Estimated by a model fitted to DFT

{"formula": "ZnSb(100) on NdOCl(001)", "xc": "surrogate r2SCAN+rVV10", "work of separation [J/m²]": 0.3}
{"formula": "CuZn(110) on PdSi(111) (MnP structure)", "xc": "surrogate r2SCAN+rVV10", "remark": "this method has passed no lab check, and failed one on pairs that react", "work of separation [J/m²]": 2.4}
{"formula": "Ta4AlC3(0001) on BaWO4(001)", "xc": "surrogate r2SCAN+rVV10", "remark": "this method failed a lab check: work of separation", "work of separation [J/m²]": 1.3}
{"formula": "Ca(001)/molybdenum disilicide-structured WSi2(101) stack", "xc": "surrogate r2SCAN+rVV10", "remark": "this method has passed no lab check, and failed one on pairs that react", "work of separation [J/m²]": 2.3}